Surrogate-model predictions for possibly hypothetical materials (not calculations)

With ML-r²SCAN, we obtain for cubic ordered GaSb0.125P0.875 (F-43m) a compression modulus of 81 GPa. Calculations on a film of fcc Au(111) on tetragonal CuBSe2(110) with ML-r2SCAN+rVV10 with HSE06 band edges (remark: this method failed a lab check) yield a barrier height ΦBn of 1.56 eV. With ML-r²SCAN, we obtain for ScPd deposited on Si(100) an interfacial energy γ of 0.23 J m⁻². With ML-r²SCAN, we obtain for trigonal EuZn2Ga2Ni6Ge5 (P-3) a compression modulus of 121 GPa. Calculations on tetragonal CAu2NbSe4 (P-42m) with ML-r²SCAN yield a ΔHf of -0.22 eV/atom. Calculations on Ba3Au5 (Cmcm) with ML-r²SCAN yield a predicted band-gap energy of 0.00 eV. With ML-r2SCAN+rVV10, we obtain for trigonal LuCuAgTe4Pd (P-3) a free-carrier plasma frequency of 2.78 eV. With ML-r²SCAN, we obtain for Ta3Ti3CrNi3W2 (I-4m2) a predicted band-gap energy of 0.00 eV. With ML-r²SCAN, we obtain for NbPtSi deposited on ZnS(001) an interfacial energy γ of 1.35 J m⁻². Calculations on tetragonal Sn2SiO6 (P4_222) with ML-r2SCAN+rVV10 yield a predicted band-gap energy of 2.56 eV. Calculations on cubic Cs2TcBr6 (Fm-3m) with ML-r2SCAN+rVV10 yield an electron band mass of 2.24 m_0. With ML-r²SCAN, we obtain for orthorhombic La3Y3CrInFe4O18 (I2_12_12_1) (T = 300 K) a phonon thermal conductivity of the isotopically pure crystal of 2.98 W/mK. With ML-r2SCAN+rVV10, we obtain for the (311) surface of MnZrSe3 (Fddd) a specific surface energy of 0.59 J m⁻². With ML-r²SCAN, we obtain for orthorhombic ordered Al0.5In0.5S (Pnma) a rigidity modulus of 18.3 GPa. Calculations on the IrO2(110)/monolayer HfSe2 contact with ML-r2SCAN+rVV10 yield an unrelaxed W_sep of 0.39 J m⁻². With ML-r²SCAN, we obtain for the Mn–Zn antisite pair in hexagonal Mn3Zn (P6_3/mmc) (charge: 0) an E_f (close antisite pair) of 0.46 eV.